# Neural-network predictions for real and hypothetical materials

NaInSiO₄ [No. 62], (101) facet
functional: ML-DFT (r2SCAN)
ionization potential: 5.51 eV

Mn3As9H12CS18N4 [P-1], H migration by the interstitial mechanism, charge: 2, path: the easiest
functional: ML-HSE06 on a learned potential's paths
activation energy for migration: 0.58 eV

Sr2CaCd3P4 [Cmc21]
functional: ML-GW (G0W0@r2SCAN)
estimated band gap: 1.84 eV

Cu2(SO4)3 [R-3]
functional: ML-DFT (r2SCAN)
effective mass of electrons: 7.8 m₀

Au₂Ti₄N₃ [No. 164], (0001) facet
functional: ML-DFT (r2SCAN)
electron work function: 4.28 eV

non-crystalline Te₀.₅₉La₀.₄₁O₁.₇₉₅
functional: ML-r2SCAN+rVV10
remark: a learned potential made the glass
tensile modulus: 46.8 GPa

Fm-3m Pt(100) on P6/mmm SrAg5(0001)
functional: ML-r2SCAN+rVV10
remark: this method failed a lab check
ideal work of separation (W_sep): 3.42 J/m^2

I in Au at 800 K
functional: ML-DFT (r2SCAN)
grain-boundary segregation free energy ΔG_seg: -0.66 eV